Surrogate-model predictions (not calculations):

Crystal & Symmetry & Method & Fraction of incident sunlight absorbed by an opaque specimen [%] \\
\hline
Ba3Ru2O9 & R-3m & ML-r2SCAN & 76.8 \\
Ag$_{5}$NbZr$_{6}$ & Cmmm, No. 65 & ML-r2SCAN & 37.9 \\
W$_{2}$Hf$_{5}$ & I4/mmm, No. 139 & ML-r2SCAN & 40.5 \\
La2AlCu & Amm2 & ML-r2SCAN & 38.2 \\
Sr9In4Sn5AsPd9 & P4/mmm & ML-r2SCAN & 44.2 \\
RhSn$_{2}$FeGa$_{2}$ & P3m1, No. 156 & ML-r2SCAN+rVV10 & 38.7 \\
AuPd$_{2}$Te$_{3}$ & P$\bar{3}$m1, No. 164 & ML-r2SCAN & 33.5 \\
Al$_{3}$Ir$_{2}$NiTi$_{2}$La & Amm2, No. 38 & ML-r2SCAN & 42.3 \\
Ga$_{2}$Ni$_{4}$Mn & R$\bar{3}$m, No. 166 & ML-r2SCAN & 39.4 \\
ZrO$_{4}$Ru & F$\bar{4}$3m, No. 216 & ML-r2SCAN & 72.3 \\
Ni$_{5}$InSc$_{3}$Ca$_{3}$ & Cmmm, No. 65 & ML-r2SCAN & 41.4 \\
Al$_{5}$V$_{2}$ & P4/mbm, No. 127 & ML-r2SCAN & 44.8 \\
orthorhombic La$_2$Ce$_2$TcNiPt$_2$ & Cmce & ML-r2SCAN & 41.2 \\
MnScGe & P$\bar{6}$2m, No. 189 & ML-r2SCAN & 50.1 \\
Cu$_{3}$GeIr$_{5}$Au$_{3}$ & C2/m, No. 12 & ML-r2SCAN & 32.3 \\
Pt$_{2}$NiRu & P4/mmm, No. 123 & ML-r2SCAN & 21.3 \\